Properties predicted by machine learning for real and hypothetical materials:

With ML-r2SCAN+rVV10, we obtain for AcCoAs₂ in No. 76 a B0 of 82 GPa.

Calculations on bilayer VCl4 with ML-r2SCAN+rVV10 (remark: this method failed a lab check) yield a work of separation W_sep of 0.195 J m⁻².

With ML-r2SCAN+rVV10, we obtain for R3̄m BaTiF₆(112̄0) with an I4₁/amd WB(001) overlayer (remark: this method failed a lab check) a W_sep of 0.47 J m⁻².

Calculations on CaRhGa₂ in No. 63 with ML-r2SCAN yield a predicted E_gap of 0.00 eV.